Estimates for ideal, clean interfaces

formula	method	work of separation [J/m²]
tetragonal Co$_2$B(101) on tetragonal HfH$_2$(101)	ML-r2SCAN+rVV10	3.5